Estimated by a model fitted to DFT

[ML-HSE06] β-Ga2O3, single Li atom replacing Ga as a nearest neighbour of substitutional Ag on the Ga site: binding energy associated with Ag_Ga(-1) + Li_Ga(-2) → Ag_Ga–Li_Ga(-3) = -0.3 eV